Machine-learning estimates, not calculations

estimated r2SCAN+rVV10 predicts that a film of Fm-3m Co2MnSn(100) on P6_3/mmc AgAlO2(10-10) (remark: this method failed a lab check: work of separation) has a work of separation of 2.13 J m⁻².